Estimated by a model fitted to DFT

MgAg (100) (Pm-3m)/MgB2 (10-11) (P6/mmm) stack; ML-estimated r2SCAN+rVV10; interfacial work of separation: 1.75 J/m2
Gd2BiO2 (001) (I4/mmm)/HfSi2 (010) (Cmcm) stack; ML-estimated r2SCAN+rVV10; interfacial work of separation: 2.52 J/m2
Hf3AlN (001) (Cmcm)/Nb5Ge3 (101) (I4/mcm) stack; ML-estimated r2SCAN+rVV10; interfacial work of separation: 3.96 J/m2
TiSi2 (010) (Fddd)/Co (10-11) (P63/mmc) stack; ML-estimated r2SCAN+rVV10; interfacial work of separation: 3.59 J/m2
Sc3InN (100) (Pm-3m)/SrPd2 (100) (Fd-3m) stack; ML-estimated r2SCAN+rVV10; interfacial work of separation: 2.56 J/m2
C2/m CuAl(11-2) on Fm-3m MgO(100); ML-estimated r2SCAN+rVV10 (remark: this method failed a lab check: work of separation); interfacial work of separation: 0.8 J/m2
P4/mmm MnPt(001) on I4/mcm Fe2B(101); ML-estimated r2SCAN+rVV10; interfacial work of separation: 3.66 J/m2
Bi (01-12) (R-3m)/TbN (100) (Fm-3m) stack; ML-estimated r2SCAN+rVV10 (remark: this method failed a lab check: work of separation); interfacial work of separation: 0.67 J/m2
Fddd RuAl2(101) on R-3c Cr2O3(01-12); ML-estimated r2SCAN+rVV10; interfacial work of separation: 2.33 J/m2
Re (0001) (P63/mmc)/Cu6Sn5 (001) (C2/c) stack; ML-estimated r2SCAN+rVV10; interfacial work of separation: 3.03 J/m2
RuIn3 (001) (P42/mnm)/Sr3GeO (010) (Pnma) stack; ML-estimated r2SCAN+rVV10; interfacial work of separation: 1.56 J/m2
Imm2 Cu2SnTe3(101) on P63/mmc Dy(0001); ML-estimated r2SCAN+rVV10; interfacial work of separation: 2.07 J/m2
BaAg2 (011) (Imma)/MgCl2 (0001) (P-3m1) stack; ML-estimated r2SCAN+rVV10 (remark: this method failed a lab check: work of separation); interfacial work of separation: 0.37 J/m2
Co (111) (Fm-3m)/Ba3SnO (111) (Pm-3m) stack; ML-estimated r2SCAN+rVV10; interfacial work of separation: 2.15 J/m2
Ga(010) on N-ended TaN(11−21) (ε-TaN structure); ML-estimated r2SCAN+rVV10 (remark: this method has passed no lab check, and failed one on pairs that react); interfacial work of separation: 2 J/m2
Im-3m Ta(110) on P6/mmm NbAu2(10-10); ML-estimated r2SCAN+rVV10; interfacial work of separation: 5.06 J/m2